Estimates from a network trained on simulations

Q: What does ML-hybrid DFT (HSE06) give for the (11-2) surface of Fe2ZrO5 [C2/c] (from the bulk band edges)?
A: The ionization energy is 7.7 eV.

Task: estimate the ML-hybrid DFT (HSE06) result for a (101) slab of SrLa₂CaO₅ [I4/mcm] (from the bulk band edges).
Answer: ionization energy 5.3 eV

Task: estimate the ML-DFT (r2SCAN) result for a (301) slab of CsBeVO₄ [Pnma] (from the bulk band edges).
Answer: ionization energy 7.0 eV

Task: estimate the ML-r²SCAN+U result for the (100) surface of Cd2C3O8 [C2/m] (from the bulk band edges).
Answer: ionization energy 7.1 eV

Q: What does ML-hybrid DFT (HSE06) give for the (110) surface of Sr2Nb2O7 [Cmc21] (from the bulk band edges)?
A: The ionization energy is 6.9 eV.

Task: estimate the ML-hybrid DFT (HSE06) result for a (010) slab of Sr₂CaTb₂GeO₈ [Amm2] (from the bulk band edges) (remark: 4f levels left out).
Answer: ionization energy 5.5 eV

Q: What does ML-r²SCAN+rVV10 give for a (010) slab of C₁₀S₂Cl₆ [Pc] (from the bulk band edges)?
A: The ionization energy is 5.9 eV.

Task: estimate the ML-r²SCAN+rVV10 result for a (001) slab of Mo₆Br₃B₃F₉K₃ [P1̄] (from the bulk band edges).
Answer: ionization energy 4.9 eV